Machine-learning estimates for known or invented materials (not calculations).

Calculations on a-Se-Ge-Si (33 at.% Ge and 32 at.% Si, balance Se) with ML-r2SCAN (remark: a learned potential made the glass) yield a static dielectric constant of 14.0.
Calculations on a-AlSiZrON (19.2 at.% Al, 10.7 at.% Si, 8.4 at.% Zr, 50.5 at.% O and 11.1 at.% N) with ML-r²SCAN with HSE06's shift (remark: a learned potential made the glass; this method failed a lab check) yield a predicted Tauc gap of 4.46 eV.